# Output of a DFT surrogate for materials that may not exist (not calculations)

Q: What does ML-r2SCAN+rVV10 give for amorphous Si66Fe26Al8 oxide (remark: a learned potential made the glass)?
A: The formation energy is -2.82 eV per atom.

Q: What does ML-r2SCAN+rVV10 give for amorphous Si84Ge13Au3 oxide (remark: a learned potential made the glass)?
A: The formation energy is -2.77 eV per atom.

Q: What does ML-r2SCAN+rVV10 give for a-Si$_{0.56}$Hf$_{0.22}$Mg$_{0.22}$O$_{1.62}$N$_{0.1}$ (remark: a learned potential made the glass)?
A: The formation energy is -3.00 eV per atom.

Q: What does ML-r2SCAN+rVV10 give for a-Sn$_{13}$Sb$_6$Te$_{81}$ (at.%) (remark: a learned potential made the glass)?
A: The formation energy is 0.04 eV per atom.

Q: What does ML-r2SCAN+rVV10 give for amorphous Ni58Hf26Y16 oxynitride with 50% N (remark: a learned potential made the glass)?
A: The formation energy is -1.76 eV per atom.

Q: What does ML-r2SCAN+rVV10 give for amorphous Si67N33 at 2.342 g/cm³ (remark: a learned potential made the glass)?
A: The formation energy is -0.41 eV per atom.

Task: estimate the ML-r2SCAN+rVV10 result for a-ZrO$_2$–SiO$_2$–Ta$_2$O$_5$ (53.6 mol% ZrO$_2$, 37.2 mol% SiO$_2$, 9.3 mol% Ta$_2$O$_5$) (remark: a learned potential made the glass).
Answer: formation energy -3.28 eV per atom

Q: What does ML-r²SCAN give for amorphous Co83Zr8Mo9 (remark: a learned potential made the glass)?
A: The formation energy is 0.10 eV per atom.

Task: estimate the ML-r2SCAN+rVV10 result for a-ZnO–Ga$_2$O$_3$–HfO$_2$–MgO (35.2 mol% ZnO, 13.6 mol% Ga$_2$O$_3$, 26.1 mol% HfO$_2$, 25 mol% MgO) (remark: a learned potential made the glass).
Answer: formation energy -2.55 eV per atom

Task: estimate the ML-r2SCAN+rVV10 result for a-C$_{37}$H$_6$Si$_{57}$ (2.501 g/cm3) (remark: a learned potential made the glass).
Answer: formation energy 0.22 eV per atom

Task: estimate the ML-r2SCAN+rVV10 result for a-In$_2$O$_3$–Ta$_2$O$_5$ (87 mol% In$_2$O$_3$, 13 mol% Ta$_2$O$_5$) (remark: a learned potential made the glass).
Answer: formation energy -2.01 eV per atom

Task: estimate the ML-r²SCAN result for amorphous Mo64Nb27Ta9 (remark: a learned potential made the glass).
Answer: formation energy 0.24 eV per atom

Task: estimate the ML-r2SCAN+rVV10 result for amorphous As15Si3Te70S12 (remark: a learned potential made the glass).
Answer: formation energy 0.07 eV per atom

Task: estimate the ML-r2SCAN+rVV10 result for a-N$_{46}$Se$_{31}$H$_{23}$ (at.%, 2.412 g/cm3) (remark: a learned potential made the glass).
Answer: formation energy 0.13 eV per atom

Q: What does ML-r²SCAN give for amorphous Co49B29Fe22 (remark: a learned potential made the glass)?
A: The formation energy is -0.02 eV per atom.

Q: What does ML-r2SCAN+rVV10 give for a-SnO$_2$–In$_2$O$_3$–GeO$_2$ (69 mol% SnO$_2$, 19 mol% In$_2$O$_3$, 11.9 mol% GeO$_2$) (remark: a learned potential made the glass)?
A: The formation energy is -1.75 eV per atom.